# Surrogate-model predictions (not calculations)

[ML-DFT (r2SCAN)] Cu5Fe(11-1) (space group C2/m): surface energy = 1.79 J m-2
[ML-DFT (r2SCAN)] RhPt(211) (space group P4/mmm): sulfur adsorption energy calculated with the r²SCAN functional = -2.29 eV
[ML-r²SCAN+U] Na2MgUBr8 (space group P2/m): formation enthalpy = -1.66 eV/atom
[ML-DFT (r2SCAN)] BaIrCuZn(10-14) (space group R3m): fluorine adsorption energy calculated with the r²SCAN functional = -2.11 eV
[ML-DFT (r2SCAN)] LaMg2InSi (space group I4mm): rigidity modulus = 35.4 GPa
[ML-r²SCAN+rVV10 with HSE06 band edges] 1L GaS on an Ir(100) electrode (remark: this method failed a lab check): n-type SBH = 1.04 eV
[ML-DD-RSH-CAM] PdAlCr4S8 (space group I-4m2), In_{S} defect (remark: further charges may be stable): ε(0/-) − E_v = 1.40 eV
[ML-DFT (r2SCAN)] KY(CN2)2 (space group Pbcn): κ_L (avg., isotopically pure, 300 K, r2SCAN-BTE) = 1.71 W m⁻¹ K⁻¹
[ML-DFT (r2SCAN)] Ca8Cr2Ni (space group C2/m): bulk elastic modulus = 23.7 GPa
[ML-DFT (r2SCAN)] Cu5AuZn4 (space group P4/mmm): bulk elastic modulus = 141 GPa
[ML-r²SCAN with HSE06 band edges] ZnO (space group P63mc), Ni on Zn's site (remark: further charges may be stable): ε(0/-) − E_v = 3.02 eV
[ML-hybrid DFT (HSE06)] FeSc2TiO5N (space group P-6m2): clamped-ion dielectric permittivity ε(∞) = 5.51
[ML-r²SCAN+rVV10] ScGe2H8C2NO8 (space group P1): effective mass of holes = 10.6 m₀
[ML-DFT (r2SCAN)] C15H19N (space group P-1): κ_L (avg., isotopically pure, 300 K, r2SCAN-BTE) = 1.56 W m⁻¹ K⁻¹
[ML-DFT (r2SCAN)] interface between LaSe and Ge(110): γ_int = 0.64 J m-2
[ML-r²SCAN+rVV10 on a learned potential's paths] AgMg2FeSe4 (space group I-42m), migration of the silver interstitial, ion charge: 1, path: the easiest: migration barrier = 0.16 eV
[ML-DFT (r2SCAN)] Na3InP2 (space group P2_1/c): rigidity modulus = 18.3 GPa
[ML-DFT (r2SCAN)] a-Si0.64La0.29Sc0.07O1.82 (remark: a learned potential made the glass): predicted energy gap including band tails = 4.52 eV
[ML-r²SCAN+rVV10] NaAl2InS5 (space group I-42d): bulk elastic modulus = 35.0 GPa
[ML-DFT (r2SCAN)] NaBi(SeO3)2 (space group P2_1/c): effective mass of electrons = 1.33 m₀
[ML-r²SCAN+rVV10 with HSE06 band edges] 1L Bi2Te3 on an Ir(111) electrode (remark: this method failed a lab check): n-type SBH = -0.59 eV
[ML-DFT (r2SCAN)] SiMo3B4 (space group Imm2): bulk elastic modulus = 295 GPa
[ML-r²SCAN+rVV10] VLaTi2In2O2 (space group P4/nmm): formation enthalpy = -1.62 eV/atom
[ML-DFT (r2SCAN)] Zr2PrAsC2 (space group P6_3/mmc) (remark: 4f levels left out): predicted band-gap energy = 0.00 eV